Machine-learning estimates, not calculations

| Crystal | Theory | Remark | Result |
|---|---|---|---|
| Fm-3m Co2FeAl(110) on Cmcm Y3Ge4(001) | estimated r²SCAN+rVV10 | - | interface separation energy 2.7 J m⁻² |
| TiN (100) [Fm-3m]/Ni3P (110) [I-4] stack | estimated r²SCAN+rVV10 | - | interface separation energy 2.5 J m⁻² |
| Al (110) [Fm-3m]/Sr2TiO4 (001) [I4/mmm] stack | estimated r²SCAN+rVV10 | this method failed a lab check: work of separation | interface separation energy 1.1 J m⁻² |
| Bi3Se4 (0001) [R-3m]/ZrSi2 (001) [Cmcm] stack | estimated r²SCAN+rVV10 | - | interface separation energy 1 J m⁻² |
| BiTi8O7 (010) [Cmmm]/LaCuOSe (102) [P4/nmm] stack | estimated r²SCAN+rVV10 | this method failed a lab check: work of separation | interface separation energy 1.1 J m⁻² |
| ErNiSb (110) [F-43m]/NiF2 (100) [P4_2/mnm] stack | estimated r²SCAN+rVV10 | - | interface separation energy 1.2 J m⁻² |
| Ta (111) [Im-3m]/Bi2Se3 (0001) [R-3m] stack | estimated r²SCAN+rVV10 | this method failed a lab check: work of separation | interface separation energy 2.9 J m⁻² |
| Sm2O2Te (103) [I4/mmm]/CaMg2As2 (10-11) [P-3m1] stack | estimated r²SCAN+rVV10 | - | interface separation energy 0.9 J m⁻² |
| La (0001) [P6_3/mmc]/SrSn (010) [Cmcm] stack | estimated r²SCAN+rVV10 | - | interface separation energy 1 J m⁻² |
| Ni3C (10-14) [R-3c]/NbN (100) [Fm-3m] stack | estimated r²SCAN+rVV10 | - | interface separation energy 3.1 J m⁻² |
| FeP2 (010) [Pnnm]/Mg2Sn (111) [Fm-3m] stack | estimated r²SCAN+rVV10 | - | interface separation energy 1.1 J m⁻² |
| TiSi2 (111) [Fddd]/AlB2 (0001) [P6/mmm] stack | estimated r²SCAN+rVV10 | - | interface separation energy 2.1 J m⁻² |
| Ag (001)/CaO (110) | estimated r²SCAN+rVV10 | this method failed a lab check: a work of adhesion's change between two substrates | work of interfacial separation per unit area 1.2 J m⁻² |
| AuZn (110) [Pm-3m]/Pt (110) [Fm-3m] stack | estimated r²SCAN+rVV10 | - | interface separation energy 4 J m⁻² |
| Ti3AlC (110) [Pm-3m]/Na (110) [Im-3m] stack | estimated r²SCAN+rVV10 | - | interface separation energy 1.3 J m⁻² |
| BaAgP (10-10) [P6_3/mmc]/HgCdTe2 (001) [P-4m2] [zincblende (100)] stack | estimated r²SCAN+rVV10 | - | interface separation energy 0.7 J m⁻² |